Provenance: each value below was estimated by a machine-learned model emulating the named method, and none was calculated or measured. Some random noise has been added.

When Sn(100) bonded to ZnAl2O4(001) (spinel structure) with 1.07 ML of N in between (remark: not checked against measurements) is treated with surrogate r2SCAN, the interfacial work of separation is 0.2 J/m2.
The short answer is that the surrogate r2SCAN interface segregation energy (referenced to the dopant inside the semiconductor, negative if the best interface site attracts it) for one B atom in an interstitial position at the buried interface of Er-covered Si(001) (remark: an idealized interface) is -4.3 eV.
Entry for Cu(111)/Nb-ended aluminium diboride-type NbB2(0001) with 0.54 ML of Cr between film and substrate (remark: not checked against measurements): surrogate r2SCAN interfacial work of separation = 2.61 J/m2.
Question: For the Si-on-O substitution as a nearest neighbour of an interstitial Co atom in La2O3, what is the defect binding energy (pair and separate parts all uncharged, positive means bound) in surrogate HSE06? Answer: 3.3 eV.
In this work, the pair dissociation energy (energy needed to split the neutral pair into isolated neutral defects) for the nearest-neighbour pair of an interstitial Cr atom and Ni substituting for Ge in SiGe at the surrogate HSE06 level is 1.7 eV.
For a system consisting of the Ir(111)/YF3(111) (β-YF3 structure) interface with 4.2e14 F atoms per square centimetre (remark: this method failed a lab check: a work of adhesion's change between two substrates), the surrogate r2SCAN+rVV10 interfacial work of separation is about 1.0 J/m2.
If you need the cumulative binding energy for a vacancy decorated with two C and one Sn on adjacent substitutional sites in Ge (Fd-3m) (remark: all defects neutral), surrogate HSE06 gives about 1.12 eV.
At the surrogate HSE06 level, the pair dissociation energy (energy needed to split the neutral pair into isolated neutral defects) for the nearest-neighbour pair of a substitutional W atom and the Y-on-C substitution in diamond is 2.7 eV.
The surrogate HSE06 value of the binding energy for a pair of adjacent defects in Ge (Fd-3m) comprising Sn on the Ge sublattice and P on the Ge sublattice (remark: all defects neutral) is 0.52 eV.
When the nearest-neighbour pair of Pd occupying one Ge site and one Sb atom in place of a host Ge atom in Ge (Fd-3m) is treated with surrogate HSE06, the pair binding energy (neutral charge states, negative if unbound) is 1.5 eV.
The surrogate r2SCAN interfacial segregation energy (energy at the preferred interface site, taking the semiconductor interior as zero) for one Zr atom in an interstitial position at the interface of Si(001) with an overlayer of V3B2 (relaxed from COD 1510850) (remark: an idealized interface) is -2.4 eV.
We consider one S atom in place of a host Ge atom at the junction of La (fcc) and Ge(110) (remark: an idealized interface), for which the surrogate r2SCAN best-site segregation energy is about -4.21 eV.
Within surrogate HSE06, the defect-pair binding energy for Ta at an interstitial site adjacent to an extra O atom between lattice sites in silicon (remark: all defects neutral) comes to about 0.5 eV.
In surrogate r2SCAN+rVV10, the relaxed separation energy per unit area associated with Al-ended 211 MAX-type V2AlC(0001) coated with Cu(001), with a sheet density of 5.0e14 P atoms per cm² at the boundary (remark: this method has passed no lab check, and failed one on pairs that react) is 1.8 J/m².
What does surrogate r2SCAN give for the best-site segregation energy of the Au/Ge(111) interface with P occupying one Ge site (remark: an idealized interface)? -1.0 eV.
The table lists the surrogate r2SCAN+rVV10 work of separation after relaxation for a film of Sb(0001) on orthorhombic perovskite-type LaGaO3(120) with F at a dose of 1.1e15 cm^-2 at the interface (remark: this method failed a lab check: a work of adhesion's change between two substrates) as 1.1 J/m2.
In surrogate r2SCAN, the impurity-modified work of separation associated with the In(101)-on-HfSi(111) (FeB structure) interface carrying 1.0e15 O atoms per square centimetre (remark: not checked against measurements) is about 0.6 J/m2.
